Machine-learning estimates, not calculations

## tetragonal CaHCl(001) grown on cubic RbF(100)
ML-predicted r2SCAN+rVV10 results
work of separation: 0.2 J/m²

## cubic YZn(110) grown on orthorhombic VB(010)
ML-predicted r2SCAN+rVV10 results
work of separation: 3.7 J/m²

## Pm-3m LaPd3(100) on Pm-3m Ca3SnO(100)
ML-predicted r2SCAN+rVV10 results
remark: this method failed a lab check: work of separation
work of separation: 1.5 J/m²

## P63mc AlN(11-20) on C2/c BiO2(100)
ML-predicted r2SCAN+rVV10 results
work of separation: 1.7 J/m²

## hexagonal ZrB2(0001) grown on rhombohedral B6As(0001)
ML-predicted r2SCAN+rVV10 results
remark: this method failed a lab check: work of separation
work of separation: 5.3 J/m²

## monoclinic TaS3(10-1) grown on tetragonal TiAl(001)
ML-predicted r2SCAN+rVV10 results
work of separation: 3.5 J/m²

## Fddd TiGe2(010) on Fm-3m Ir(111)
ML-predicted r2SCAN+rVV10 results
work of separation: 3.8 J/m²

## Ni(001) coating on Ti-terminated Ti2AlN(0001) (211 MAX type)
ML-predicted r2SCAN+rVV10 results
remark: this method has passed no lab check, and failed one on pairs that react
work of separation: 5.9 J/m²

## Fm-3m LaH2(110) on Fm-3m HoN(100)
ML-predicted r2SCAN+rVV10 results
remark: this method failed a lab check: work of separation
work of separation: 1.1 J/m²

## chalcopyrite-type ZnSnSb2(110) grown on chalcopyrite AgAlTe2(110)
ML-predicted r2SCAN+rVV10 results
work of separation: 1 J/m²

## P63/m Nb3Se4(10-10) on Pa-3 MgTe2(100)
ML-predicted r2SCAN+rVV10 results
remark: this method failed a lab check: work of separation
work of separation: 1.1 J/m²

## orthorhombic HfSi(210) grown on trigonal Ti2O(01-11)
ML-predicted r2SCAN+rVV10 results
work of separation: 2.7 J/m²

## Cu(001) coating on TiSi2(001) (C54 structure)
ML-predicted r2SCAN+rVV10 results
remark: this method has passed no lab check, and failed one on pairs that react
work of separation: 3.2 J/m²

## cubic PbSe(100) grown on rhombohedral RbNdSe2(0001)
ML-predicted r2SCAN+rVV10 results
work of separation: 0.2 J/m²

## cubic CoSi2(111) grown on trigonal IrGe4(10-11)
ML-predicted r2SCAN+rVV10 results
work of separation: 2.2 J/m²

## cubic GaP(111)B grown on rhombohedral Bi2Te2Se(0001)
ML-predicted r2SCAN+rVV10 results
work of separation: 0.4 J/m²